Estimates, from a fitted model

Columns: ML-estimated elastic constant C12 [GPa]; ML-estimated linear thermal expansion coefficient [10⁻⁶ K⁻¹]; ML-estimated bulk modulus B [GPa]; ML-estimated melting temperature [K]; ML-estimated characteristic Debye temperature [kelvin]
V4SrTe11 = 24.7 16.1 37.6 1136 170
As2CSe2O3 = 7.8 25.7 11.5 474 165
F [R-3m, No. 166] = 3.90 43.4 4.15 81.9 160
Pr3Fe29Si4Ni10 = 88 11.0 134 1513 382
PbMg0.54Nb0.46O3 = 82 9.0 113 1577 344
Y0.4Hf0.6O1.909 = 103 7.9 173 2727 496
LuCo2As2C = 102 10.2 146 1473 317
Rb0.99K0.01 = 2.53 65.8 2.46 305 56.2
FeHfO3 [R-3c, No. 167] = 146 7.2 173 2030 420
YCoZn = 51 13.6 83 1121 286
Rb2LaAgCl6 = 16.1 24.6 23.1 858 162
Pd3Si = 153 12.9 181 1529 320
V0.72Cr0.28 = 133 8.4 182 1964 421
LaHoRuO5 = 112 9.0 152 2033 400
Al0.8Co3.16Ni3.16W0.88 = 169 10.9 221 1509 445
Pd0.05Zn0.95Ga2Se4 = 31.8 9.4 46.6 1372 259
Bi0.97As0.03 = 25.0 13.8 34.6 526 121
GaVO4 = 93 7.5 111 1305 514
Mg0.99Mn0.01O2H2 = 42.6 14.4 40.8 1013 576
Li4WSO4 = 39.0 21.4 53 1125 380
Ti0.68Sn1.32Co2 = 112 11.4 148 1421 367
Zr0.9Mn0.1 = 63 8.8 91 1538 236
KRbYCuF7 = 27.7 17.8 45.2 1172 313
Nb0.89Mo0.11 = 137 7.5 179 2491 272
BiAl3(BS3)4 [R32, No. 155] = 29.4 11.9 36.2 1034 296
K3FeAs3F21 = 11.9 26.1 16.6 561 216
K0.08Cs0.92 = 2.31 60.3 2.16 310 42.6
YCu0.96Pd0.04 = 50 14.9 72 1203 292
Pd0.04Pt0.96 = 245 8.9 287 1976 239
LiGdBr4 [I4_1/a, No. 88] = 17.3 24.6 25.9 842 167
SeAl3 = 42.1 14.4 63 1067 362